Surrogate-model predictions

formula	system	theory	association energy for Y<sub>Hf</sub><sup>-</sup> + Co<sub>i</sub><sup>2-</sup> -> (Y<sub>Hf</sub>-Co<sub>i</sub>)<sup>3-</sup> (> 0 is attractive) [eV]
ferroelectric orthorhombic HfO<sub>2</sub>	Y<sub>Hf</sub>-Co<sub>i</sub> pair	estimated HSE06	0.09